## GeF4(100) (space group I4_1/amd), from the bulk band edges
ML-r2SCAN meta-GGA results
ionization potential: 11.18 eV

## Sc8SnSi7O28(001) (space group Cm), from the bulk band edges
ML-r2SCAN meta-GGA results
ionization potential: 7.74 eV

## CuCoO3 (space group R-3), (3-1-21) surface, from the bulk band edges
ML-r2SCAN+U results
ionization potential: 6.69 eV

## GaAsO3(001) (space group P-1), from the bulk band edges
ML-r2SCAN meta-GGA results
ionization potential: 6.35 eV